Machine-learning estimates, not calculations

Nitrogen at an interstitial site next to a boron-on-carbon substitution in 4H-SiC was studied in ML-hybrid DFT (HSE06), where its binding energy (positive if they attract) (B_C(-1) + N_i(0) → B_C–N_i(-1)) equals 0.47 eV.
Fluorine at an interstitial site next to a beryllium-on-gallium substitution in beta-Ga2O3 (C2/m, no. 12) was studied in ML-estimated hybrid DFT (HSE06), where its binding energy (positive if they attract) (Fermi level at the conduction band's bottom) equals -0.2 eV.
As on N's site next to Hf on Ga's site in wurtzite GaN (P63mc) was studied in ML-estimated hybrid DFT (HSE06), where its binding energy (positive if they attract) (As_N(0) + Hf_Ga(+1) → As_N–Hf_Ga(+1)) equals -0.17 eV.
Within estimated hybrid DFT (HSE06), a niobium-on-tungsten substitution next to a germanium-on-tungsten substitution in 2H-WS2 (P6_3/mmc, no. 194) (remark: shallow levels aren't counted) is found to have a transition level above valence band (-1/-2) of 0.73 eV.
Within ML-estimated hybrid DFT (HSE06), diffusion of interstitial carbon in Ge (charge state +2) is found to have a migration barrier of 0.73 eV.
Within ML-hybrid DFT (HSE06), Nb on Hf's site next to Nb on Hf's site in monoclinic HfO2 (P21/c) is found to have a binding energy (positive if they attract) (Nb_Hf(+1) + Nb_Hf(+1) → Nb_Hf–Nb_Hf(+2)) of -0.13 eV.
Within estimated hybrid DFT (HSE06), a nitrogen vacancy defect next to a nitrogen vacancy defect in beta-Si3N4 is found to have a binding energy (positive if they attract) (Fermi level at mid-gap) of 1.67 eV.
Substitutional nitrogen next to substitutional fluorine in C (Fd-3m, no. 227) was studied in estimated hybrid DFT (HSE06), where its binding energy (positive if they attract) (Fermi level at the valence band's top) equals 0.28 eV.
Within ML-hybrid DFT (HSE06), Ba on Zn's site next to Hf on Zn's site in InGaZnO4 (P2/m) (an ordered alloy) is found to have a binding energy (positive if they attract) (Fermi level at mid-gap) of 0.2 eV.
Within surrogate DFT (r2SCAN), diffusion of interstitial tantalum in ZrO2 (P2_1/c, no. 14) (monoclinic, charge state +4) is found to have a migration barrier of 2.3 eV.
Within estimated hybrid DFT (HSE06), a sulfur-on-selenium substitution next to a carbon-on-selenium substitution in 2H-WSe2 (remark: shallow levels aren't counted) is found to have a transition level above valence band (-1/-2) of 1.21 eV.
Within surrogate hybrid DFT (HSE06), Mn on Al's site next to Zr on Al's site in wurtzite AlN (P63mc) (remark: shallow levels aren't counted) is found to have a transition level above valence band (+1/0) of 1.75 eV.
Interstitial Cr next to interstitial Li in diamond cubic Si (Fd-3m) was studied in estimated hybrid DFT (HSE06) (remark: shallow levels aren't counted), where its transition level below conduction band (+2/+1) equals 0.51 eV.